Rough figures, taken from calculations and perturbed at random.

Approximate HSE06 predicts the E_b (positive if bound) for (Hf(Ge)–Hf(Ge))^{0} from Hf(Ge)^{0} + Hf(Ge)^{0} for Hf on Ge's site next to Hf on Ge's site in α-quartz GeO2 (P3121) to be about 0.24 eV.
If you need the E_b (positive if bound) for Fermi level at the host's own trapped hole's level for Si on Hf's site next to W on Hf's site in HfZrO4 (Pc, an ordered alloy), approximate HSE06 gives about 0.3 eV.
Evaluating the E_b (positive if bound) for (N(O)–Zn(Sn))^{2+} from N(O)^{2+} + Zn(Sn)^{0} for the Zn(Sn)-N(O) complex in rutile tin dioxide with approximate HSE06 gives about 5.2 eV.
Here the E_b (positive if bound) for (Mg(Ga)–Va(Ga))^{+} from Mg(Ga)^{0} + Va(Ga)^{+} for the Va(Ga)-Mg(Ga) complex in monoclinic gallium oxide (remark: Mg_Ga–v_Ga(+1) can rearrange into a lower defect; the host may rearrange around Mg_Ga–v_Ga(+1); Mg_Ga–v_Ga can rearrange into a lower defect; v_Ga(+1) can rearrange into a lower defect; the host may rearrange around v_Ga(+1); v_Ga can rearrange into a lower defect) is given by approximate HSE06 as about -0.1 eV.
Within the approximate HSE06 approximation, the E_b (positive if bound) for Fermi level at the conduction band minimum for the Ge(Si)-Be(Si) complex in 4H-silicon carbide takes the value about 0.3 eV.
For the N(Ge)-B(Ge) complex in germanium, approximate HSE06 gives the E_b (positive if bound) for Fermi level at the valence band maximum as 0.16 eV.
Note on the Va(Al)-Mg(Al) complex in rhombohedral lanthanum aluminate (No. 167): E_b (positive if bound) for Fermi level at the conduction band minimum with approximate HSE06 is about -0.25 eV.
The table lists the approximate HSE06 E_b (positive if bound) for (N(i)–N(i))^{0} from N(i)^{0} + N(i)^{0} for the N(i)-N(i) complex in m-hafnium oxide (remark: N_i can rearrange into a lower defect) as about 3.3 eV.
In the approximate r2SCAN description of the F(i)-Li(Ga) complex in gallium nitride (remark: Li_Ga–F_i(0) can rearrange into a lower defect; Li_Ga–F_i can rearrange into a lower defect; F_i can rearrange into a lower defect), the E_b (positive if bound) for (Li(Ga)–F(i))^{0} from Li(Ga)^{-} + F(i)^{+} is about 2.34 eV.
The approximate r2SCAN data give the E_b (positive if bound) for (S(C)–F(i))^{-} from S(C)^{0} + F(i)^{-} for the F(i)-S(C) complex in 4H-silicon carbide (No. 186) as 0.7 eV.
The E_b (positive if bound) for (N(O)–Sr(La))^{3+} from N(O)^{4+} + Sr(La)^{-} for the Sr(La)-N(O) complex in rhombohedral lanthanum aluminate, according to approximate HSE06, is about 0.46 eV.
Result for the H(i)-O(C) complex in 4H-silicon carbide, approximate HSE06 level, E_b (positive if bound) for Fermi level in the middle of the gap: about 1.5 eV.
Approximate HSE06 E_b (positive if bound) for Fermi level at the conduction band minimum for Nb on W's site next to P on Se's site in 2H-WSe2 (P63/mmc): -0.61 eV.
Checked the approximate HSE06 E_b (positive if bound) for (Va(As)–H(i))^{2-} from Va(As)^{-} + H(i)^{-} for the H(i)-Va(As) complex in aluminum arsenide and got 0.86 eV.
